ML estimates for real and hypothetical materials (not calculations).

With ML-r²SCAN, we obtain for TaAuSn (Pnma) a DOS at EF of 0.255 per eV per atom.
Calculations on Mn4Nb6Co2Au3 (P63mc) with ML-r²SCAN yield a DOS at EF of 0.688 per eV per atom.